ML-r²SCAN+rVV10 predicts that the Sc (0001)/monolayer PtTe2 junction has an energy per unit area to separate the interface into unrelaxed slabs of 2.25 J/m2.
ML-r²SCAN+rVV10 predicts that the V (110)/monolayer MoSi2N4 junction has an energy per unit area to separate the interface into unrelaxed slabs of 1.10 J/m2.
ML-r²SCAN+rVV10 gives the TiN (110)/monolayer BiOCl junction an energy per unit area to separate the interface into unrelaxed slabs of 1.48 J/m2.
ML-r²SCAN+rVV10 predicts that monolayer Sb2Te3 on Sn(101) has an energy per unit area to separate the interface into unrelaxed slabs of 0.44 J/m2.